Surrogate-model predictions

At the surrogate HSE06 level, Mg occupying one Al site paired with In at a site normally held by Al at nearest-neighbour distance in alpha-Al2O3 [R-3c] shows a reaction energy gain for In_Al(0) + Mg_Al(+1) → In_Al–Mg_Al(+1) of 0.18 eV.
At the surrogate HSE06 level, the nearest-neighbour pair of an extra Cr atom between lattice sites and Si at a site normally held by Hf in monoclinic HfO2 shows an equilibrium binding energy at the host's own trapped hole's level of 1.19 eV.